Calculated results with some random noise added

{"compound": "diamond cubic Si", "space_group": "Fd-3m", "system": "Te occupying one Si site adjacent to a single Pt atom replacing Si", "method": "approximate HSE06", "binding energy for E_F pinned at the conduction band's bottom [eV]": 1.84}
{"compound": "monoclinic HfO2", "system": "complex of interstitial H and a N interstitial", "method": "approximate HSE06", "remark": "H_i–N_i can rearrange into a lower defect", "transition level above valence band (+4/+3) [eV]": 0.72}
{"compound": "wurtzite BeO", "system": "Zr atom at an interstitial site carrying total charge +2", "method": "approximate HSE06", "remark": "If the spin changes on the way, to 2 unpaired electrons, the barrier in r2SCAN could be as low as 1.98 eV", "migration barrier (within the (0 0 1) plane) [eV]": 1.98}
{"compound": "zinc-blende InP", "system": "C substituting for P next to Se at a P site", "method": "approximate HSE06", "binding energy (positive if they attract) (C_P(-1) + Se_P(+1) → C_P–Se_P(0)) [eV]": 0.62}